Machine-learning estimates, not calculations

| formula | functional | remark | work of separation [J/m²] |
|---|---|---|---|
| cubic TiTc (100) deposited on cubic Ir2P (100) | estimated r²SCAN+rVV10 | - | 5.4 |
| MgF2 (101) (rutile structure)/Sb (0001) interface | estimated r²SCAN+rVV10 | this method failed a lab check: a work of adhesion's change between two substrates | 0.2 |
| orthorhombic Ir2Si (001) deposited on trigonal Co2AlSi2 (0001) | estimated r²SCAN+rVV10 | - | 3.6 |
| tetragonal CuGaS2 (101) deposited on orthorhombic AlInN2 (100) [wurtzite (11-20)] | estimated r²SCAN+rVV10 | - | 1.3 |